# Surrogate-model predictions for known or invented materials

* Au4Ni2Th6Y3 (P-3m1, #164): ML-r²SCAN compression modulus 78 GPa